ML estimates (not first-principles results):

Calculations on the cubic strontium titanate (100)/tetragonal thorium tetrachloride (101) heterojunction with ML-r²SCAN+rVV10 with HSE06 band edges yield a valence band step from ThCl$_4$ to SrTiO$_3$ of 0.2 eV.
With ML-r²SCAN+rVV10 with HSE06 band edges, we obtain for Pm-3m Na3OCl(100) on P42/mnm MgH2(110) a valence band step from MgH$_2$ to Na$_3$OCl of 0.2 eV.
With ML-r²SCAN+rVV10 with HSE06 band edges, we obtain for I4/mmm CaO2(001) on P-31m PbSb2O6(10-11), fit 2 a valence band step from PbSb$_2$O$_6$ to CaO$_2$ of 0.3 eV.
Calculations on the monoclinic tantalum pentoxide (100)/cubic indium phosphide (100) heterojunction with ML-r²SCAN+rVV10 with HSE06 band edges yield a valence band step from InP to Ta$_2$O$_5$ of -3.4 eV.
Calculations on Pm-3m CsBr(110) on F-43m GaP(110) with ML-r²SCAN+rVV10 with HSE06 band edges yield a valence band step from GaP to CsBr of -1.9 eV.
Calculations on the orthorhombic palladium disulfide (001)/cubic magnesium stannide (111) heterojunction with ML-r²SCAN+rVV10 with HSE06 band edges yield a valence band step from Mg$_2$Sn to PdS$_2$ of -0.8 eV.
With ML-r²SCAN+rVV10 with HSE06 band edges, we obtain for the cubic strontium selenide (100)/hafnium oxide (100) (Pca2$_1$) heterojunction a valence band step from HfO$_2$ to SrSe of 2.8 eV.
Calculations on Fm-3m NaBr(100) on P-4m2 InGaAs2(100) [zincblende (110)] with ML-r²SCAN+rVV10 with HSE06 band edges yield a valence band step from InGaAs$_2$ to NaBr of -2.6 eV.